PdAuZn4 in C2/m, (40-1) surface
functional: ML-r2SCAN
work function: 4.59 eV

Rb6SrCl8 in Fm-3m
functional: ML-r²SCAN and r²SCAN+rVV10
static dielectric constant: 4.52

Y₂Ni₂S₅ in C2/c
functional: ML-r²SCAN+rVV10
estimated band gap: 0.71 eV

PbZrₓTi₁₋ₓO₃ (x = 0.5)/KNbO₃ heterostructure grown on PbTiO₃(001)
functional: an ML model of a dielectric-dependent hybrid + spin-orbit coupling
remark: this method failed a lab check
electron barrier from the first layer into the second: -1.17 eV